TiSiSe3 in P-1 / ML-DFT (r2SCAN) / resistivity times mean free path along worst axis 515 ×10⁻¹⁶ Ω m²
VMnRhIr in Pmmm / ML-DFT (r2SCAN) / resistivity times mean free path along worst axis 11.2 ×10⁻¹⁶ Ω m²
monoclinic La6SbTl2Se3 in C2, no. 5 / ML-r2SCAN+rVV10 / resistivity times mean free path along worst axis 45.1 ×10⁻¹⁶ Ω m²
Al6Zn2CrIn5Mo in Cmmm / ML-DFT (r2SCAN) / resistivity times mean free path along worst axis 34.4 ×10⁻¹⁶ Ω m²
rhombohedral Ce-Co-Y compound Ce2Co15Y2 in R-3m, no. 166 / ML-DFT (r2SCAN) / resistivity times mean free path along worst axis 25.7 ×10⁻¹⁶ Ω m²
tetragonal La2TaSi2Mo in I4/mmm, no. 139 / ML-DFT (r2SCAN) / resistivity times mean free path along worst axis 39.6 ×10⁻¹⁶ Ω m²
tetragonal strontium gallium ruthenium phosphide SrGaRuP2 in I-4m2, no. 119 / ML-DFT (r2SCAN) / resistivity times mean free path along worst axis 32.7 ×10⁻¹⁶ Ω m²
monoclinic Ge6Pt3Al in P21/m, no. 11 / ML-DFT (r2SCAN) / resistivity times mean free path along worst axis 42.4 ×10⁻¹⁶ Ω m²